Calculated results with some random noise added

{"compound": "cubic Cu2O", "space_group": "Pn-3m", "system": "migration of the iron interstitial, cuprite, 1+ charge state, unpaired electrons: 3", "method": "approximate r²SCAN", "remark": "The search reached its limit of time before it had tried every likely hop, so a lower path is likelier than usual; The lowest form's or the saddle's largest moves, in the smaller cell and then in HSE06, add up to over 0.8 Å, so HSE06's value is less sure", "3D migration barrier [eV]": 0.65}